1. crystalline Au3AlN4/Al2O3 stack: ML-r²SCAN (remark: a learned potential made the glass; this method failed a lab check) effective work function of the metal on the dielectric 4.55 eV